Surrogate-model predictions

According to estimated DFT-HSE06, the Sr_Hf–Se_O center in o-HfO2 (Pca21) has a binding energy E_b ((Se_O-Sr_Hf)^{+4} formed from Se_O^{+4} + Sr_Hf^{0}, energy cost of separating the pair) of 2.83 eV.

According to ML-DFT-HSE06, Ba on Si's site next to a vacancy of Si in α-quartz SiO2 (P3221) has a binding energy E_b (neutral pair from neutral constituents, energy cost of separating the pair) of 4.95 eV.